Properties predicted by machine learning.

Q: What does ML-r2SCAN with HSE06's shift give for amorphous Sb19Ag11Te70 (remark: a learned potential made the glass; this method failed a lab check)?
A: The predicted Tauc gap is 0.42 eV.

Q: What does ML-HSE06 give for a-Mg0.63Ge0.18Al0.12Ta0.07O1.34 (remark: a learned potential made the glass)?
A: The predicted Eg including tail states is 4.74 eV.

Task: estimate the ML-HSE06 result for InCrF6(01-12) surface (space group R-3) (from the bulk band edges).
Answer: IP 10.35 eV

Task: estimate the ML model of a dielectric-dependent hybrid + spin-orbit coupling result for the La0.5Bi0.5ScO3/Ca0.5Pb0.5ZrO3 heterojunction, coherently strained to (001)-oriented Ba0.5Pb0.5SnO3 (remark: this method failed a lab check).
Answer: conduction band offset (Ca0.5Pb0.5ZrO3 relative to La0.5Bi0.5ScO3) 0.78 eV

Task: estimate the ML-HSE06 result for ZnCo3AsP7O24 (space group P-1).
Answer: predicted bandgap 1.29 eV

Q: What does ML-HSE06 give for Ba3SrSn2(310) surface (space group Imm2) (from the bulk band edges)?
A: The IP is 2.48 eV.

Q: What does ML-r2SCAN+rVV10 with HSE06 band edges give for monolayer BiOI on Td-WTe2 (remark: this method failed a lab check)?
A: The n-type Schottky barrier height is -0.10 eV.

Task: estimate the ML-r2SCAN+rVV10 with HSE06 band edges result for a BN(0001) [P63/mmc]/Sr4P2O(001) [I4/mmm] stack.
Answer: valence band offset (BN relative to Sr4P2O) -3.24 eV